Calculated results with some random noise added

rutile TiO2, Ti-vacancy-assisted migration of Ti-site Sr, 6- charge state; approximate hybrid DFT (HSE06) (remark: The guest and the vacancy have formal charges of one sign, so they may repel, and be kept together only by the definition); 3D migration barrier: 1.85 eV